Surrogate-model predictions for known or invented materials (not simulated directly):

When Ca8Ga3N8 in C2/m is calculated with ML-r2SCAN, the predicted band gap is 0.0 eV. We ran ML-r2SCAN on Nb2CuAl3 in P63/mmc and found that its predicted band gap is 0.0 eV. When Rb2K2PdTe2Br2 in Cmmm is calculated with ML-r²SCAN+rVV10, the predicted band gap is 0.7 eV. We ran ML-r2SCAN on LiTc3As2 in C2/m and found that its predicted band gap is 0.0 eV. We ran ML-r2SCAN on Sc2Nb3Sn4 in P63/mmc and found that its predicted band gap is 0.0 eV. When ZnP6F18 in R-3 is calculated with ML-r²SCAN+rVV10, the predicted band gap is 4.9 eV. When LaEuMg4 in P-4m2 is calculated with ML-r²SCAN+rVV10, the predicted band gap is 0.0 eV. We ran ML-r²SCAN+rVV10 on Ba3Ra3CaZr4O15 in Pn-3m and found that its predicted band gap is 3.6 eV.